Read every value below as a machine-learned estimate of what the stated method would give, not as a calculation or measurement. Some random noise has been added.

For interstitial Mo placed at the Rh (fcc)-on-Si(001) interface (remark: an idealized interface), ML-estimated r2SCAN gives the segregation energy (final minus initial energy as the dopant leaves the semiconductor interior for the best interface site) as -2.21 eV.
For the 1NN complex of substitutional Pd on the Hf site with Hf at an interstitial site in HfO2 (P21/c) (remark: all defects neutral), the pair binding energy expected from ML-estimated HSE06 is 9.48 eV.
With the ML-estimated HSE06 functional, the neutral-pair binding energy for the Y-on-Zn substitution directly beside an extra H atom between lattice sites in ZnSe (F-43m) works out to 1.6 eV.
We consider Pd(001) on rock salt-type NbN(001) with N impurities at 2.1e14 cm⁻² where the two meet (remark: not checked against measurements), for which the ML-estimated r2SCAN relaxed separation work is about 2.2 J/m².
The value we adopt for the ML-estimated HSE06 defect-defect binding energy of Si (Fd-3m) containing C occupying one Si site and a single vanadium interstitial as nearest neighbours (remark: all defects neutral) is 0.42 eV.
For reference, the ML-estimated HSE06 neutral-pair binding energy (positive when the pair is more stable than its separate neutral parts) for the O interstitial in the first coordination shell of the N interstitial in silicon is 1.0 eV.
[ML-estimated r2SCAN] The interface segregation energy (lowest-energy interface site minus semiconductor bulk site) for Cu at an interstitial site located at the Si(110)/Hf5Ge3 (Mn5Si3 type) boundary (remark: an idealized interface) is -2.1 eV.
The table lists the ML-estimated HSE06 pair binding energy for vanadium occupying one W site adjacent to In at a site normally held by W in monolayer WSe2 (remark: all defects neutral) as 0.9 eV.
